ML-HSE06 on a learned potential's paths gives In vacancy hopping in rhombohedral In6TeO12 (R-3) (ion charge: 3, path: the easiest) an E_mig of 2.1 eV.